Note: every value here is a machine-learned estimate of the named method's result; none was calculated or measured. Some random noise has been added.

The entry for Mn at an interstitial site where Ru meets SiGe (001) (remark: an idealized interface) records the estimated DFT-r2SCAN segregation energy per atom (most stable interface position minus a position inside the semiconductor) as -2.42 eV.
When one Hf atom in an interstitial position at the plane of contact between Sb (arsenic type) and SiGe (001) (remark: an idealized interface) is treated with estimated DFT-r2SCAN, the segregation energy (final minus initial energy as the dopant leaves the semiconductor interior for the best interface site) is -2.8 eV.
For a Ta–Pd defect pair (Ta_Si–Pdᵢ) in zinc-blende SiGe (ordered mixed crystal), estimated DFT-HSE06 gives the association energy for neutral defects (positive if bound) as about 1.3 eV.
The estimated DFT-HSE06 functional places the trap binding energy (last interstitial only, all species neutral, positive if trapped) for diamond cubic Si (Fd-3m, cubic) containing the Au interstitial attached to the BiV complex at about 4.4 eV.
